formula  functional  remark  work of adhesion (at most twice the metal's surface energy) [J/m²]
Mo(110) on a Si-ended Mo₅Si₃(110) substrate  ML-r2SCAN+rVV10  this method failed a lab check  4.11